Estimates for ideal, clean interfaces

## PbSe (100) [Fm$\bar{3}$m] with a Mg (0001) [P6$_3$/mmc] overlayer
ML-estimated r2SCAN+rVV10 results
remark: this method failed a lab check: work of separation
interface separation energy: 0.75 J m⁻²

## ZrGe (001) [Pnma] with a HfSi$_2$ (021) [Cmcm] overlayer
ML-estimated r2SCAN+rVV10 results
interface separation energy: 2.2 J m⁻²

## Fm-3m VN(100) on Fd-3m LuIr2(100)
ML-estimated r2SCAN+rVV10 results
interface separation energy: 2.48 J m⁻²

## Fm-3m Rh(111) on R-3m Ti8C5(01-15)
ML-estimated r2SCAN+rVV10 results
interface separation energy: 4.58 J m⁻²